Rough figures, taken from calculations and perturbed at random

α-Al2O3, first-neighbour pair formed by the Ti_Al substitutional defect and Ga on the Al sublattice by approximate HSE06 => ε(+1/0) above the valence band maximum 4.48 eV
β-Si3N4, Mg_i [+2] by approximate r2SCAN => activation energy for migration (along [0 0 1]) 0.41 eV
bixbyite In2O3, first-neighbour pair formed by the O interstitial and substitutional Ti on the In site by approximate HSE06 => complex binding energy for total charge -1 1.63 eV
fluorite CaF2, complex of Na on the Ca sublattice and the Na_Ca substitutional defect at nearest-neighbour separation by approximate HSE06 => binding energy (positive if they attract) (Na_Ca(-1) + Na_Ca(0) → Na_Ca–Na_Ca(-1)) 0.09 eV
zinc-blende ZnTe, Al replacing a Zn atom paired with a missing Zn atom by approximate HSE06 => neutral-state association energy 3.03 eV
silicon, O at an interstitial site immediately neighbouring a single C interstitial by approximate HSE06 => binding energy of the complex formed via C_i(0) + O_i(0) → C_i–O_i(0) 1.71 eV
monoclinic HfO2 in P21/c, N_O-Y_Hf pair by approximate HSE06 => binding energy (positive if they attract) (Fermi level at mid-gap) -0.31 eV
wurtzite AlN, diffusing La interstitials, q = +3 by approximate r2SCAN (remark: In r2SCAN a form with the displaced host atom further from the guest, or the host further rearranged, lies up to 1.0 eV below the lowest compact form) => migration enthalpy (within the (0 0 1) plane) 1.6 eV
Ga2O3, Ar interstitial with charge 0, β-phase by approximate r2SCAN => diffusion barrier (along [0 1 0]) 0.19 eV
2H-MoS2 in P63/mmc, extra, interstitial hydrogen atom beside a F_S substitution by approximate HSE06 => pair binding energy at total charge -1 1.17 eV
h-BN in P63/mmc, O_N-O_N complex by approximate HSE06 => neutral-state association energy 1.98 eV
C in Fd-3m, complex of one P atom in place of a host C atom and a single S atom replacing C at nearest-neighbour separation by approximate HSE06 => transition level for -1/-2 relative to the VBM 5.32 eV
monoclinic ZrO2, O monovacancy next to a single O vacancy by approximate HSE06 => +4/+3 level relative to the VBM 3.55 eV
TiO2, In_i, q = +3, anatase by approximate HSE06 => migration enthalpy (in all three dimensions) 1.43 eV
MgO, N_i(+1), rock-salt, unpaired electrons: 2 by approximate r2SCAN => migration enthalpy (in all three dimensions) 2.07 eV
ZnS in F-43m, migration of interstitial P, zinc-blende, charge -1 by approximate r2SCAN => migration barrier (in all three dimensions) 0.9 eV